ML estimates for real and hypothetical materials

* C20H28NiCs2O26 (P-1, no. 2): ML-r²SCAN+U+rVV10 E_form -0.90 eV atom⁻¹
* Ba3La3YTe8 (R-3m): ML-r²SCAN+rVV10 E_form -1.91 eV atom⁻¹
* SnZnRuZr (F-43m, no. 216): ML-r²SCAN+rVV10 E_form -0.33 eV atom⁻¹
* Cr2PaFr2I11Br (P-4m2, no. 115): ML-r²SCAN+U E_form -1.08 eV atom⁻¹
* Al2Co3Nb (P4/mmm, no. 123): ML-r²SCAN E_form -0.38 eV atom⁻¹
* NiSb4As4PtRh6 (I4mm, no. 107): ML-r²SCAN E_form -0.43 eV atom⁻¹
* NaTl3In6S11 (P3m1): ML-r²SCAN+rVV10 E_form -0.77 eV atom⁻¹
* GaZn4Ag5 (P4/mmm, no. 123): ML-revTPSS E_form -0.02 eV atom⁻¹